Crystal & Symmetry & Theory & Remark & Spin polarisation of the current [%] \\
\hline
CaMgCuGa & R3m & ML-DFT (r2SCAN) & - & 6 \\
Sb$_{2}$MnAlTe$_{4}$ & I$\bar{4}$ & ML-r2SCAN+rVV10 & - & 90 \\
Ni3InSn4Sb & P3m1 & ML-DFT (r2SCAN) & - & 17 \\
Ni$_{5}$PdTe$_{8}$ & F$\bar{4}$3m & ML-DFT (r2SCAN) & - & 19 \\
Fe$_{4}$TiPd$_{2}$Ir$_{2}$ & C2/m & ML-DFT (r2SCAN) & - & 36 \\
ZrCoNiSi & F-43m & ML-DFT (r2SCAN) & - & 27 \\
Ca$_{2}$NiCu & Amm2 & ML-DFT (r2SCAN) & - & 6 \\
CeSc$_{3}$N & P6$_{3}$/mmc & ML-r2SCAN+rVV10 & - & -10 \\
ScV5W4 & P4/mmm & ML-DFT (r2SCAN) & - & 0 \\
Mn$_{5}$Be & C2/m & ML-DFT (r2SCAN) & - & 7 \\
Ba$_{5}$Po$_{3}$Ru$_{5}$Br$_{19}$ & P2/c & ML-r2SCAN+rVV10 & - & -84 \\
Er$_{3}$Al$_{12}$CrCo$_{2}$Ru$_{5}$ & Amm2 & ML-DFT (r2SCAN) & 4f moments left out & 0 \\
Pt$_{2}$Fe$_{21}$B$_{6}$ & Fm$\bar{3}$m & ML-DFT (r2SCAN) & - & 68 \\
ThCoGe$_{2}$ & Pbam & ML-DFT (r2SCAN) & - & 14 \\
NaLiGdSc$_{6}$Ir$_{5}$ & P$\bar{6}$2m & ML-DFT (r2SCAN) & - & -3 \\
MoPt$_{2}$ & Pnma & ML-DFT (r2SCAN) & - & 7 \\
Mg$_{2}$Mo & I4/mmm & ML-DFT (r2SCAN) & - & 10 \\
MgHfCu$_{4}$Sc$_{2}$ & P$\bar{6}$m2 & ML-DFT (r2SCAN) & - & -10 \\
Mg2MnNbN4 & P2/m & ML-DFT (r2SCAN) & - & 20 \\
CsNa$_{2}$ReBr$_{8}$ & P$\bar{1}$ & ML-r2SCAN+rVV10 & - & 98 \\
Sc$_{6}$IrSn$_{2}$ & P$\bar{6}$2m & ML-DFT (r2SCAN) & - & 19 \\
HfCo2ZnS & P4/mmm & ML-DFT (r2SCAN) & - & 17 \\
RhCr$_{3}$(SO$_{4}$)$_{6}$ & Imm2 & ML-r2SCAN+U & - & 99 \\
Mn$_{4}$NiRh$_{5}$ & P4/mmm & ML-DFT (r2SCAN) & - & 23 \\